Ce (111)/YF<sub>3</sub> (111) (β-YF3 structure) | ML-r²SCAN+rVV10 (remark: this method failed a lab check) | wetting angle θ: 106 °
Re(0001) on B-ended ScB2(11−21) (aluminium diboride structure) | ML-r²SCAN+rVV10 (remark: this method failed a lab check) | wetting angle θ: 54 °